# Learned estimates of DFT results

[ML-r2SCAN+rVV10 with HSE06 band edges] CuPd(110) on KMgF3(110) (cubic perovskite structure): Ec − EF at the interface = 3.88 eV
[ML-r2SCAN+rVV10 with HSE06 band edges] NiAl (110) coating on GeO2 (0001) (quartz type): Ec − EF at the interface = 0.53 eV
[ML-r2SCAN+rVV10 with HSE06 band edges] Ag(001) on Sc2O3(110) (bixbyite structure): Ec − EF at the interface = 2.45 eV
[ML-r2SCAN+rVV10 with HSE06 band edges] CoAl(110) on ZrO2(210) (polar orthorhombic hafnia structure): Ec − EF at the interface = 1.86 eV
[ML-r2SCAN+rVV10 with HSE06 band edges] Cu3Au (111) coating on zabuyelite-type Li2CO3 (001): Ec − EF at the interface = 4.20 eV
[ML-r2SCAN+rVV10 with HSE06 band edges] Au (001) coating on TiO2-terminated cubic perovskite-type SrTiO3 (001): Ec − EF at the interface = 0.68 eV
[ML-r2SCAN+rVV10 with HSE06 band edges] Hf (0001) coating on C (111) (diamond type): Ec − EF at the interface = 4.00 eV
[ML-r2SCAN+rVV10 with HSE06 band edges] Ag(001) on MgCO3(10−14) (calcite structure): Ec − EF at the interface = 2.45 eV
[ML-r2SCAN+rVV10 with HSE06 band edges] Re (0001) coating on paratellurite-type TeO2 (100): Ec − EF at the interface = 2.16 eV
[ML-r2SCAN+rVV10 with HSE06 band edges] Sn (100) coating on berlinite-type AlPO4 (10−12): Ec − EF at the interface = 2.65 eV
[ML-r2SCAN+rVV10 with HSE06 band edges] Cr (110) coating on paratellurite-type TeO2 (100): Ec − EF at the interface = 1.84 eV
[ML-r2SCAN+rVV10 with HSE06 band edges] Tl (0001) coating on orthorhombic perovskite-type NaTaO3 (120): Ec − EF at the interface = -0.12 eV
[ML-r2SCAN+rVV10 with HSE06 band edges] Rh (111) coating on In2O3 (110) (bixbyite type): Ec − EF at the interface = 0.09 eV
[ML-r2SCAN+rVV10 with HSE06 band edges] Sb (0001) coating on Zr-terminated orthorhombic perovskite-type CaZrO3 (010): Ec − EF at the interface = 3.02 eV
[ML-r2SCAN+rVV10 with HSE06 band edges] CuPd(110) on Y2SiO5(−111) (X2 oxyorthosilicate structure): Ec − EF at the interface = 3.42 eV
[ML-r2SCAN+rVV10 with HSE06 band edges] Os (0001) coating on rock salt-type LiF (001): Ec − EF at the interface = 6.63 eV
[ML-r2SCAN+rVV10 with HSE06 band edges] CuAu (101) coating on orthorhombic perovskite-type LaInO3 (010): Ec − EF at the interface = 2.31 eV
[ML-r2SCAN+rVV10 with HSE06 band edges] Fe (110) coating on HfO2 (110) (polar orthorhombic hafnia type): Ec − EF at the interface = 2.41 eV
[ML-r2SCAN+rVV10 with HSE06 band edges] Co (0001) coating on fluorite-type CeO2 (111): Ec − EF at the interface = 0.77 eV
[ML-r2SCAN+rVV10 with HSE06 band edges] Rh(001) on Sn-ended SrSnO3(010) (orthorhombic perovskite structure): Ec − EF at the interface = 1.30 eV
[ML-r2SCAN+rVV10 with HSE06 band edges] Bi (0001) coating on valentinite-type Sb2O3 (100): Ec − EF at the interface = 1.35 eV
[ML-r2SCAN+rVV10 with HSE06 band edges] Bi (0001) coating on ZrO2 (111) (baddeleyite type): Ec − EF at the interface = 1.42 eV
[ML-r2SCAN+rVV10 with HSE06 band edges] Bi (0001) coating on zircon-type YVO4 (100): Ec − EF at the interface = 0.33 eV
[ML-r2SCAN+rVV10 with HSE06 band edges] Ta (110) coating on La-terminated X1 oxyorthosilicate-type La2SiO5 (010): Ec − EF at the interface = 1.79 eV